Surrogate-model predictions for materials that may not exist (not calculations)

interface between Sc(0001) and C-terminated WC(0001) by ML-r2SCAN+rVV10 (remark: this method failed a lab check) -> reversible work per unit area to separate the interface into two free surfaces 6.26 J m-2
Fm-3m CaS(100) covered by P4/mmm FeNi(001) by ML-r2SCAN+rVV10 with HSE06 band edges (remark: this method failed a lab check) -> barrier height ΦBn 0.56 eV
Sc5Ti7GaTe4Se4 (I-4) by ML-r²SCAN -> ħω_p 1.56 eV
La3IrSi2 (Pnma), (001) surface by ML-r²SCAN -> workfunction 2.88 eV